# Learned estimates of DFT results for materials that may not exist (not calculations)

With ML-r2SCAN, we obtain for a-Bi0.46Ba0.31B0.19Sr0.04O1.325 (remark: a learned potential made the glass) a static k value of 15.5.